Within ML-r2SCAN+rVV10, P2S3(010) [P2_1/c] with a Ti(10-11) overlayer (remark: this method failed a lab check) is found to have a work of separation of 4.0 J/m².

Within ML-r2SCAN+rVV10, non-crystalline Hf0.59Si0.33Lu0.08Ox (remark: a learned potential made the glass) is found to have a formation energy of -3.5 eV/atom.

MgCa2(PO4)2 in R-3m was studied in ML-HSE, where its electronic permittivity equals 2.9.

Within ML-GGA-PBEsol, Gd2NbSbO4 in P3m1, trigonal is found to have a resistivity at 300 K of 37 μΩ cm.

Within ML-RPBE, the (116) facet of Sr4Bi2N in I4/mmm, tetragonal is found to have an adsorption energy of CO by RPBE of -0.9 eV.

Ba2CrO3H in P4/nmm, tetragonal was studied in ML-r2SCAN+U and HSE06, where its electronic permittivity equals 4.2.

Within ML-r²SCAN, Cu5NpO6 in C2/m, monoclinic is found to have a formation energy of -1.3 eV/atom.

Within ML-r2SCAN+rVV10, Hf2InAl2 in P4/mbm is found to have a shear modulus of 70 GPa.

amorphous Si56Sn24S20 was studied in ML-r2SCAN+rVV10 (remark: a learned potential made the glass), where its density equals 3.8 g/cm³.

Within ML-GGA-PBEsol, Mn2Rh3Pt3 in Pmmm, orthorhombic is found to have an estimated band gap of 0.0 eV.

The (100) facet of InVO4 (indium vanadate) in I4_1/amd, tetragonal was studied in an ML model of the study of adsorption in HSE06 (starting from r2SCAN's structures), where its adsorption energy of OH by HSE06 equals 2.4 eV.

Within ML-r²SCAN, the (0001) facet of Zr3GeN2 in P6_3/mmc, hexagonal is found to have a surface energy of 2.1 J/m2.